Values estimated by a neural network for materials that may not exist:

ML-r2SCAN+rVV10 gives monolayer GaS/Zr(0001) a rigid work of separation of 5.73 J/m2.
ML-r2SCAN+rVV10 gives monolayer PtTe₂/ZrSiSe a rigid work of separation of 0.32 J/m2.
ML-r2SCAN+rVV10 predicts that monolayer MoSi₂N₄/NiSi₂(111) has a rigid work of separation of 0.31 J/m2.
ML-r2SCAN+rVV10 gives monolayer SnO/TiS₂ a rigid work of separation of 0.25 J/m2.
ML-r2SCAN+rVV10 predicts that monolayer GaSe/Re(0001) has a rigid work of separation of 1.00 J/m2.
ML-r2SCAN+rVV10 gives monolayer GaSe on TiS2 a rigid work of separation of 0.25 J/m2.
ML-r2SCAN+rVV10 gives monolayer α-In₂Se₃ (tetrahedral In down)/Co(101̄0) a rigid work of separation of 3.02 J/m2.
ML-r2SCAN+rVV10 gives monolayer ZrS₃/NbN(100) a rigid work of separation of 2.65 J/m2.
ML-r2SCAN+rVV10 gives monolayer SnS₂/As(011̄2) a rigid work of separation of 0.33 J/m2.
ML-r2SCAN+rVV10 predicts that monolayer PdSe₂/Ni(100) has a rigid work of separation of 3.41 J/m2.
ML-r2SCAN+rVV10 predicts that monolayer GeS/HfSiS has a rigid work of separation of 0.32 J/m2.
ML-r2SCAN+rVV10 gives monolayer BiOBr/In(001) a rigid work of separation of 0.29 J/m2.
ML-r2SCAN+rVV10 predicts that monolayer MoTe₂/In(101) has a rigid work of separation of 0.45 J/m2.
ML-r2SCAN+rVV10 gives monolayer BiOBr/As(011̄2) a rigid work of separation of 0.27 J/m2.
ML-r2SCAN+rVV10 gives monolayer PtTe₂/Mg(0001) a rigid work of separation of 0.70 J/m2.
ML-r2SCAN+rVV10 gives monolayer WSSe (S side down) on Rh(111) a rigid work of separation of 1.43 J/m2.
ML-r2SCAN+rVV10 gives monolayer MoS2 on TaC(100) a rigid work of separation of 0.79 J/m2.
ML-r2SCAN+rVV10 gives monolayer MoS₂/TiC(100) a rigid work of separation of 0.47 J/m2.
ML-r2SCAN+rVV10 gives monolayer ZrNCl/Sn(101) a rigid work of separation of 0.26 J/m2.
ML-r2SCAN+rVV10 predicts that monolayer Bi2Te3 on In(001) has a rigid work of separation of 0.42 J/m2.
ML-r2SCAN+rVV10 gives monolayer SnO on Ti3C2Cl2 a rigid work of separation of 0.19 J/m2.
ML-r2SCAN+rVV10 predicts that monolayer WSi₂N₄/Pb(110) has a rigid work of separation of 0.29 J/m2.
ML-r2SCAN+rVV10 predicts that monolayer HfSe₂/IrTe₂ has a rigid work of separation of 0.28 J/m2.
ML-r2SCAN+rVV10 gives monolayer ZrSe₂/PdTe₂ a rigid work of separation of 0.27 J/m2.